Surrogate-model predictions

monoclinic HfO2, Y_Hf substitution beside Li in place of one Hf atom by ML-HSE06 → energy released by the reaction Li_Hf(+1) + Y_Hf(0) → Li_Hf–Y_Hf(+1) 0.97 eV
silicon, extra, interstitial Cr atom paired with an extra, interstitial Li atom by surrogate HSE06 → Fermi-level-dependent binding energy at the conduction band's bottom 0.34 eV